Machine-learning estimates, not calculations

compound, theory, remark, result
Au(001)/Ta-terminated Ta2N(10−11) interface, surrogate r2SCAN+rVV10, "this method has passed no lab check, and failed one on pairs that react", ideal work of separation (W_sep) 4.18 J/m^2
BeO(11-20) (P63mc) grown on HoNiSb(110) (F-43m), surrogate r2SCAN+rVV10, -, separation work 0.74 J/m^2
ZrNi3(0001) (P63/mmc) grown on NbIr3(111) (Pm-3m), surrogate r2SCAN+rVV10, -, separation work 5.76 J/m^2
Cu3Au(110) (Pm-3m) grown on Ru(10-11) (P63/mmc), surrogate r2SCAN+rVV10, -, separation work 3.86 J/m^2
MnIr(110) (P4/mmm) grown on AgInSe2(110) (I-42d), surrogate r2SCAN+rVV10, this method failed a lab check: work of separation, separation work 1.98 J/m^2
Y2C(0001) (R-3m) grown on TaSb2(20-1) (C2/m), surrogate r2SCAN+rVV10, -, separation work 2.64 J/m^2
Ba2NF(0001) (R-3m) grown on Rb2O(111) (Fm-3m), surrogate r2SCAN+rVV10, -, separation work 0.25 J/m^2
Ca(001) on Sn-ended Ti2SnC(0001) (211 MAX structure), surrogate r2SCAN+rVV10, "this method has passed no lab check, and failed one on pairs that react", ideal work of separation (W_sep) 2.17 J/m^2
MgCu2(111) (Fd-3m) grown on MoO2(100) (P21/c), surrogate r2SCAN+rVV10, -, separation work 1.94 J/m^2
Au(100) (Fm-3m) grown on TmAu(111) (Pm-3m), surrogate r2SCAN+rVV10, -, separation work 3.14 J/m^2
Sr(111)/Al-terminated LiAlO2(101) interface, surrogate r2SCAN+rVV10, this method failed a lab check: a work of adhesion's change between two substrates, ideal work of separation (W_sep) 1.65 J/m^2
Fd-3m Bi2Ru2O7(100) on I4/mcm Ir3Si(001), surrogate r2SCAN+rVV10, -, separation work 2.18 J/m^2